Approximate values from a learned model for possibly hypothetical materials.

CoC₂N₂S₂ homobilayer; ML-r2SCAN+rVV10 (remark: this method failed a lab check); work of separation: 0.219 J/m²
amorphous Ni59Si31Pt10; ML-DFT-r2SCAN (remark: a learned potential made the glass); formation energy: -0.41 eV/atom
Gd2Ag2As3O9 (space group P-1); ML-DFT-r2SCAN; hole mass: 4.0 m_e
amorphous Si50Rb43P7 oxide; ML-r2SCAN with HSE06's shift (remark: a learned potential made the glass; this method failed a lab check); estimated Tauc gap: 5.70 eV